Machine-learning estimates, not calculations

crystal, symmetry, case, functional, result
2H-MoS2, P63/mmc, complex of substitutional Sn on the Mo sublattice and interstitial Cl, ML-HSE06, binding energy when E_F lies at the conduction band's bottom 0.5 eV
C, Fd-3m, Au_C substitutional defect adjacent to Ni at an interstitial site, estimated HSE06, neutral complex dissociation energy 3.98 eV